Pd13Se2 (P-1), (001) facet / an ML model of the study of adsorption in HSE06+D4 (starting from r²SCAN's structures) / HSE06-D4 E_ad of H: -0.71 eV
Ba3Hg4Ge2 (P3m1), (01-13) facet / ML-r²SCAN / surface energy σ: 0.54 J/m²
C12H8Br2Pt2O2 (P21/c) / ML-r²SCAN+rVV10 / m_e*: 3.6 mₑ
NbGa3(112) (I4/mmm)/CaCN2(01-12) (R-3m) interface / ML-r²SCAN+rVV10 with HSE06 band edges (remark: this method failed a lab check) / electron Schottky barrier: 2.33 eV